# Machine-learning estimates for possibly hypothetical materials (not first-principles results)

ML-r2SCAN run on Cu2Mo2Th (space group Imma) finished: cohesive energy = 5.0 eV atom⁻¹
ML-r2SCAN run on CaGeNi (space group Pnma) finished: cohesive energy = 4.1 eV atom⁻¹
ML-r2SCAN run on C6Hf5W (space group C2/m) finished: cohesive energy = 8.0 eV atom⁻¹
ML-r2SCAN run on ordered VGe0.5Si0.5As (space group P-4m2) finished: cohesive energy = 4.3 eV atom⁻¹
ML-r2SCAN run on Ta2InCu2Au (space group Cmmm) finished: cohesive energy = 5.0 eV atom⁻¹
ML-r2SCAN+rVV10 run on AlGaSc3Sn3 (space group I-42d) finished: cohesive energy = 4.3 eV atom⁻¹
ML-r2SCAN run on MnRe5B3 (space group Amm2) finished: cohesive energy = 6.9 eV atom⁻¹
ML-r2SCAN run on Al3BiZn12 (space group P4/mmm) finished: cohesive energy = 1.8 eV atom⁻¹